Estimates, from a fitted model

Per our discussion, LiBiO3 has an ML-estimated energy gap of 2.4 eV.

Per our discussion, NdS5 has an ML-estimated energy gap of 2.3 eV.

Per our discussion, ZrNiPb has an ML-estimated thermal conductivity of 9 W/(m K).

Per our discussion, BaGa2O3S has an ML-estimated energy gap of 4.1 eV.

Per our discussion, FeSbO has an ML-estimated bulk modulus K of 91 GPa.

Per our discussion, TeSbO4 (P21/c) has an ML-estimated high-frequency permittivity of 4.74.

Per our discussion, Cd0.88Be0.12Te has an ML-estimated energy gap of 1.8 eV.

Per our discussion, Sr2GdInTe5 [Cmc21] has an ML-estimated energy gap of 1.3 eV.

Per our discussion, Ba2Ge4Se3S4 has an ML-estimated bulk modulus K of 30.9 GPa.

Per our discussion, InO6SbBa2 has an ML-estimated energy gap of 3.0 eV.

Per our discussion, Sm(InS2)3 has an ML-estimated enthalpy of formation ΔH_f of -1.13 eV/atom.

Per our discussion, Tb0.96Y0.04CoO2.982 has an ML-estimated energy gap of 1.3 eV.